* Pm-3m RbGeI3(110) on I-4 Hg2GeSe4(001): ML-r2SCAN+rVV10 with HSE06 band edges valence band offset E_v(RbGeI3) − E_v(Hg2GeSe4) 0.98 eV